All values below are estimates from a machine-learned model of what the named method would give, not calculations or measurements. Some random noise has been added.

Density functional theory with ML-predicted r2SCAN puts the interfacial work of separation (both surfaces relaxed, impurity retained by the one that binds it more strongly) for platinum(111) on rutile-structured iridium oxide (110) with 1.3e15 atoms/cm² of carbon where the two meet (remark: not checked against measurements) at 2.10 J/m^2.
If ML-predicted HSE06 is used for a vacancy of W next to interstitial B in 2H-WS2 (P63/mmc), the resulting Eb (neutral defects, positive = bound) is 3.6 eV.
For the dopant-decorated vacancy NBV in Si (elemental silicon), the vacancy-dopant cluster binding energy (amount by which the neutral cluster lies below all its isolated neutral parts) at the ML-predicted HSE06 level of theory is 3.0 eV.
[ML-predicted HSE06] The association energy (energy released on pairing) for neutral pair from neutral constituents for a vacancy of Si next to Fe on Si's site in diamond cubic Si (Fd-3m) is 2.4 eV.
